# Machine-learning estimates for materials that may not exist (not calculations)

With ML-r²SCAN+rVV10, we obtain for the (31-3) facet of monoclinic Al2S3 (C2/m, #12) (from the bulk band edges) an ionization energy of 6.40 eV.
With ML-r2SCAN, we obtain for rhombohedral Na4IrRh3S8 (R-3m, #166) an electron effective mass m* of 0.50 mₑ.
With ML-r²SCAN+rVV10, we obtain for monoclinic CsZnInI4 (P21/m, #11) an electron effective mass m* of 0.69 mₑ.
With ML-r2SCAN, we obtain for monoclinic Zr4TaN5 (Cm, #8) a K_0 of 273 GPa.